Rb3Nd(PO4)2(100) surface (P2_1/m, no. 11); ML-DFT-r2SCAN (remark: 4f levels left out); ionisation energy: 4.32 eV
Al3CuP4N10(221) surface (P2_1, no. 4); ML-DFT-r2SCAN; ionisation energy: 4.83 eV